These calculated values have been blurred a little, so none is exact

ferroelectric orthorhombic HfO2, F substituting for O in the first coordination shell of the O monovacancy | approximate HSE06 | distance of the +2/+1 level below the conduction band: 2.44 eV